Surrogate-model predictions

VNi3(001) [I4/mmm]/Mo3B2(100) [P4/mbm] interface
functional: ML-predicted r2SCAN+rVV10
work of interfacial separation: 5.47 J m-2

Ir2P(111) [Fm-3m]/LaNbO4(110) [C2/c] interface
functional: ML-predicted r2SCAN+rVV10
remark: this method failed a lab check: work of separation
work of interfacial separation: 1.05 J m-2

VB(010) [Cmcm]/Nb5Te4(110) [I4/m] interface
functional: ML-predicted r2SCAN+rVV10
work of interfacial separation: 2.48 J m-2

P63/mmc Dy(10-10) on Fd-3m YRh2(111)
functional: ML-predicted r2SCAN+rVV10
work of interfacial separation: 3.29 J m-2

MnIr(110) [P4/mmm]/ZrO2(111) [Fm-3m] interface
functional: ML-predicted r2SCAN+rVV10
remark: this method failed a lab check: work of separation
work of interfacial separation: 1.53 J m-2

LaRh2(110) [Fd-3m]/Ti2O(0001) [P-3m1] interface
functional: ML-predicted r2SCAN+rVV10
work of interfacial separation: 4.55 J m-2

MoP(0001) [P-6m2]/RuB2(100) [Pmmn] interface
functional: ML-predicted r2SCAN+rVV10
work of interfacial separation: 4.92 J m-2

HfC(100) [Fm-3m]/NdPO4(010) [P21/c] interface
functional: ML-predicted r2SCAN+rVV10
remark: this method failed a lab check: work of separation
work of interfacial separation: 0.84 J m-2

Fm-3m LaS(100) on I4/m Ti5Te4(110)
functional: ML-predicted r2SCAN+rVV10
work of interfacial separation: 0.82 J m-2

Sn(100) [I41/amd]/IrO2(100) [P42/mnm] interface
functional: ML-predicted r2SCAN+rVV10
work of interfacial separation: 2.19 J m-2

PdCu3(111) [Pm-3m]/YNiBi(110) [F-43m] interface
functional: ML-predicted r2SCAN+rVV10
remark: this method failed a lab check: work of separation
work of interfacial separation: 2.4 J m-2

Pm-3m LaMg(100) on Fm-3m InTe(111)
functional: ML-predicted r2SCAN+rVV10
work of interfacial separation: 2.41 J m-2